Surrogate-model predictions

{"compound": "wurtzite ZnO", "space_group": "P63mc", "system": "1NN complex of the Cd-on-Zn substitution with the Cl-on-O substitution", "method": "ML-predicted HSE06", "binding energy of the complex formed via Cd_Zn(0) + Cl_O(+1) → Cd_Zn–Cl_O(+1) [eV]": 0.01}
{"compound": "4H-SiC", "system": "complex of In in place of one Si atom and a H_i interstitial", "method": "ML-estimated HSE06", "binding energy for all-neutral constituents [eV]": 3.17}
{"compound": "polar orthorhombic HfO2", "system": "Fe_i in the +3 charge state", "method": "ML-predicted HSE06", "kinetic barrier to long-range diffusion [eV]": 3.12}
{"compound": "germanium", "system": "Bi on Ge's site next to a vacancy of Ge", "method": "ML-estimated HSE06", "remark": "shallow levels aren't counted", "transition level above valence band (-1/-2) [eV]": 0.42}
{"compound": "NiSi2", "space_group": "Fm-3m", "system": "I hopping via vacancies, fluorite-type, on Ni's site, paired with a vacancy of Ni", "method": "ML-estimated r2SCAN", "diffusion barrier [eV]": 3.11}
{"compound": "m-ZrO2", "system": "P on O's site next to Te on O's site", "method": "surrogate HSE06", "association energy for P_O(-1) + Te_O(0) → P_O–Te_O(-1) [eV]": 0.59}
{"compound": "β-Ga2O3", "system": "Mo on Ga's site next to a vacancy of Ga", "method": "estimated HSE06", "binding energy (positive if they attract) (Mo_Ga(+2) + v_Ga(0) → Mo_Ga–v_Ga(+2)) [eV]": 1.69}
{"compound": "c-In2O3", "system": "Na substituting for In with La substituting for In as its nearest neighbour", "method": "estimated HSE06", "remark": "shallow levels aren't counted", "transition level above valence band (-1/-2) [eV]": 1.37}